A fitted model's guesses for possibly hypothetical materials (not calculations).

When the (0001) face of scandium monosulfide (ScS) (P-3m1) is calculated with ML-r2SCAN+rVV10, the surface energy σ is 1.3 J/m2. When Zr2NTe (Immm) is calculated with ML-r2SCAN, the bulk resistivity at room temperature is 43 μΩ-cm. When a dilute Se solute in hafnium (Hf) (P6_3/mmc) is calculated with ML-r2SCAN, the heat of solution with respect to the pure elemental solute is -0.3 eV. We ran an ML model of a learned potential on non-crystalline GeAsTeSe (atomic ratio Ge:As:Te:Se = 38:10:32:20) and found that its density is 5.0 g cm⁻³. When amorphous Si69Nb31 oxynitride with 50% N is calculated with ML-r2SCAN+rVV10 (remark: a learned potential made the glass), the Young's modulus of elasticity is 136 GPa. When Sr2Pd6AuGe (C2/m) is calculated with ML-r2SCAN, the heat of formation is -0.6 eV per atom. When Be2PoS (110) (I-42d) is calculated with ML-r2SCAN, the valence band maximum below the vacuum level is 5.5 eV. When a Te dopant on a S site (Te_S) in AgCu2AsS4 (I-42m) is calculated with ML-DD-RSH-CAM (remark: further charges may be stable), the (0/1−) CTL above the VBM is 1.4 eV. We ran ML-r2SCAN+rVV10 with HSE06 band edges on the cubic RbBr(100)/hexagonal SrAgP(0001) heterojunction and found that its hole barrier from RbBr into SrAgP is -5.0 eV. When V2Co3GeO12 (P-1) is calculated with ML-r2SCAN+U, the heat of formation is -1.6 eV per atom. We ran ML-r2SCAN on Y12CuNb3O28 (101) (P2) and found that its surface energy σ is 1.0 J/m2. We ran ML-r2SCAN on Mg2Zn2SeO7 (Pm) and found that its ε∞ (r2SCAN) is 3.6. We ran ML-r2SCAN+rVV10 with HSE06 band edges on the Ir(111)/AlF3(10−10) interface and found that its Ec − EF at the interface is 3.1 eV. When P6/mmm YSi2(10-10) on R-3c Al2O3(0001) is calculated with ML-r2SCAN+rVV10 (remark: this method failed a lab check), the ideal work of separation is 1.0 J/m2. We ran ML-r2SCAN+rVV10 on orthorhombic VB(001) on top of cubic Ba3SnO(100) (remark: this method failed a lab check) and found that its ideal work of separation is 2.1 J/m2. When P63/mmc Nb4AlC3(0001) on P63cm YInO3(11-20) is calculated with ML-r2SCAN+rVV10 with HSE06 band edges (remark: this method failed a lab check), the Ec − EF at the interface is 0.1 eV. We ran ML-r2SCAN on Ca2Y6In12CoRh3 (Cm) and found that its plasma frequency ωp is 2.4 eV. We ran ML-r2SCAN+U on CaMg7FeSi4NiO18 (P-1) (at 300 K) and found that its kL (no isotope scattering) is 6 W m⁻¹ K⁻¹. When ZnHg2Se2S5 (I422) (temp. 300 K) is calculated with ML-r2SCAN+rVV10, the kL (no isotope scattering) is 0.8 W m⁻¹ K⁻¹. We ran ML-r2SCAN on a dilute Sb solute in manganese (Mn) (I-43m) and found that its heat of solution with respect to the pure elemental solute is -0.3 eV. We ran ML-r2SCAN+U on RhAsO4 (001) (Cmcm) and found that its surface energy σ is 1.2 J/m2. We ran ML-r2SCAN on a film of YRh on 3C-SiC(001) and found that its interfacial energy σ is 1.1 J/m2. We ran ML-r2SCAN on GeFeO3 (121) (Pnma) and found that its valence band maximum below the vacuum level is 4.7 eV. We ran ML-r2SCAN+rVV10 on amorphous B63Ti31W6 oxide (remark: a learned potential made the glass) and found that its energy of formation ΔEf is -2.7 eV per atom. When FeB-type ZrGe(110) on top of tetragonal FeGa3(001) is calculated with ML-r2SCAN+rVV10 (remark: this method failed a lab check), the ideal work of separation is 2.5 J/m2. When CoNiAl2 (102) (P4/mmm) is calculated with ML-RPBE, the E_ads(O) from RPBE is -0.5 eV. When KAlSiS4 (213) (I-4) (from the bulk band edges) is calculated with ML-r2SCAN+rVV10, the valence band maximum below the vacuum level is 6.7 eV. When Pt8Ag (I4/mmm) is calculated with ML-PBEsol, the bulk resistivity at room temperature is 13 μΩ-cm. We ran ML-HSE06 on SrBiNiAsO6 (Pc) and found that its estimated energy band gap is 4.0 eV. When the (105) surface of Nb2CrMn (P4/mmm) is calculated with ML-r2SCAN, the WF is 4.4 eV. We ran ML-HSE06 on Mg2Fe3F12 (P-1) and found that its ε_inf is 2.3. We ran an ML model of a dielectric-dependent hybrid+SOC on a SrHfxTi1−xO3 (x = 0.5)/SrSnO3 heterostructure on SrSnO3(001) (remark: this method failed a lab check) and found that its electron barrier from SrHf0.5Ti0.5O3 into SrSnO3 is -0.9 eV.